Properties predicted by machine learning.

At the ML-r2SCAN+rVV10 level, amorphous Ga62Ge38 (remark: a learned potential made the glass) shows a density ρ of 5.58 g cm⁻³.